Surrogate-model predictions

surrogate HSE06 hybrid DFT gives a Sr atom occupying a Hf lattice site paired with a Zr self-interstitial in ordered Hf0.5Zr0.5O2 [No. 7] (alloy with ordered site occupancy) (remark: shallow levels aren't counted) a transition level below conduction band (0/-1) of 0.96 eV. estimated HSE06 hybrid DFT gives a Sc atom occupying a Hf lattice site paired with a Ni interstitial defect in baddeleyite-type hafnia (remark: shallow levels aren't counted) a transition level below conduction band (+2/+1) of 4.32 eV. surrogate HSE06 hybrid DFT predicts that a Ga self-interstitial paired with a H interstitial defect in wurtzite gallium(III) nitride [No. 186] (remark: shallow levels aren't counted) has a transition level below conduction band (+4/+2) of 2.29 eV. surrogate HSE06 hybrid DFT predicts that a Bi atom occupying a Si lattice site paired with a Si vacancy defect in 3C-silicon carbide (remark: shallow levels aren't counted) has a transition level below conduction band (+1/0) of 1.52 eV.